* Ag$_3$KO$_2$ (Ibam, No. 72): ML-DFT-HSE06 reflectance R (hν < E$_g$) 0.13
* GaPt2Au2Se5F3 (P-1): ML-DFT-HSE06 reflectance R (hν < E$_g$) 0.23
* mercury pyroantimonate (Hg$_2$Sb$_2$O$_7$) (I4/m, No. 87): ML-DFT-r2SCAN reflectance R (hν < E$_g$) 0.15
* GdI3 (R-3): ML-r2SCAN and r2SCAN+rVV10 reflectance R (hν < E$_g$) 0.12
* LaLiO$_7$Sn$_2$W (P-1, No. 2): ML-r2SCAN and HSE06 reflectance R (hν < E$_g$) 0.14
* Cs2TiF6 (P-3m1): ML-DFT-HSE06 reflectance R (hν < E$_g$) 0.040
* AgZnCu2F8 (Cmmm): ML-r2SCAN+U and HSE06 reflectance R (hν < E$_g$) 0.09
* PdSeSn (Pca2$_1$, No. 29): ML-DFT-r2SCAN reflectance R (hν < E$_g$) 0.46